Rough figures, taken from calculations and perturbed at random

formula  symmetry  system  theory  remark  result
ZrO2  P21/c  S atom at an interstitial site in charge state -2, monoclinic  approximate r2SCAN  r2SCAN's barrier changed by +0.90 eV from the smaller supercell to the larger, so it may not be converged in the cell's size; The r2SCAN search in 240 sites also met a path whose top is at only about 1.1 eV  migration barrier (within the (1 0 0) plane) 2.13 eV
HfZrO4  Pc  Ga_Hf substitutional defect and substitutional Mg on the Hf site side by side, an ordered alloy  approximate HSE06  the host may rearrange around Ga_Hf–Mg_Hf(0); the host may rearrange around Ga_Hf–Mg_Hf(-1)  transition level below conduction band (0/-1) 3.81 eV
InGaZnO4  P2/m  substitutional nitrogen on the oxygen sublattice beside aluminum replacing a gallium atom, an ordered alloy  approximate HSE06  Al_Ga–N_O(+5) may not be converged; N_O(+5) may not be converged  pair binding energy (Al_Ga(0) + N_O(+5) → Al_Ga–N_O(+5)) -0.53 eV
zinc-blende AlAs  F-43m  complex of beryllium on the aluminum site and oxygen substituting for arsenic  approximate HSE06  the host may rearrange around Be_Al–O_As(-2); at or just beyond a band edge in HSE06  0/-2 charge-state transition energy above the VBM 1.91 eV
bixbyite In2O3  -  Sn_In-H_i complex  approximate HSE06  -  charge-neutral pair binding energy -0.15 eV
β-Si3N4  -  complex of P replacing a Si atom and Ti on the Si site  approximate HSE06  some electrons of P_Si–Ti_Si(-4) may be the host's own; P_Si–Ti_Si(-4) may not be converged; some electrons of P_Si–Ti_Si(-5) may be the host's own; P_Si–Ti_Si(-5) may not be converged  -4/-5 level below the conduction band minimum 0.42 eV
β-Ga2O3  -  Zn on the Ga sublattice as a nearest neighbour of one H atom in an interstitial position  approximate HSE06  -  energy lowering upon pairing, Zn_Ga(0) + H_i(+1) → Zn_Ga–H_i(+1) 0.52 eV
ZnTe  F-43m  -1 state of Sb atom at an interstitial site, zinc-blende  approximate HSE06  The final single points moved r2SCAN's barrier by +0.14 eV, so it depends on the k-points, or on which electronic state a run finds  energy barrier for diffusion (excluding formation) (in all three dimensions) 0.66 eV
α-Al2O3  R-3c  C occupying one O site directly beside Ti on the Al sublattice  approximate HSE06  C_O–Ti_Al(-3) has rearranged away from the named sites  binding energy (positive if they attract) (C_O(-2) + Ti_Al(-1) → C_O–Ti_Al(-3)) -0.72 eV
wurtzite AlN  P63mc  Hf_Al substitution next to an extra, interstitial nitrogen atom  approximate HSE06  -  binding energy (positive if they attract) (Hf_Al(+1) + N_i(-1) → Hf_Al–N_i(0)) 1.26 eV
diamond-cubic Ge  -  vacant Ge site beside a Sb atom occupying a Ge site  approximate HSE06  -  reaction energy gain for Sb_Ge(+1) + v_Ge(-1) → Sb_Ge–v_Ge(0) 1.27 eV
2H-MoS2  P63/mmc  P atom occupying a S site next to P replacing a S atom  approximate HSE06  P_S–P_S(0) has its parts in two layers  binding energy in the neutral charge state 0.57 eV
rock-salt MgO  -  complex of one Sc atom in place of a host Mg atom and F on the O sublattice at nearest-neighbour separation  approximate HSE06  -  binding energy of the 0 complex 0.21 eV
monoclinic HfO2  -  Sc on Hf's site next to Ta on Hf's site  approximate HSE06  -  stabilization energy of the pair in Sc_Hf(-1) + Ta_Hf(+1) → Sc_Hf–Ta_Hf(0) 0.35 eV
quartz-type GeO2  -  vacancy left by a missing Ge atom adjacent to one H atom in an interstitial position  approximate HSE06  v_Ge–H_i(-3) may not be converged; v_Ge–H_i can rearrange into a lower defect; v_Ge(-4) may not be converged; v_Ge can rearrange into a lower defect  association energy for v_Ge(-4) + H_i(+1) → v_Ge–H_i(-3) 3.71 eV
zinc-blende GaP  -  Si on Ga's site next to a vacancy of Ga  approximate HSE06  Si_Ga–v_Ga can rearrange into a lower defect  energy of the +1/0 transition above the valence band top 0.37 eV